Properties predicted by machine learning for real and hypothetical materials:

ML-r2SCAN meta-GGA gives Sc2As3N7 (P-421m) a polaron-renormalised hole mass of 2.8 m0.
ML-r2SCAN+rVV10 and r2SCAN gives Ba4 S1 Se1 Te2 (P2/m) a polaron-renormalised hole mass of 0.9 m0.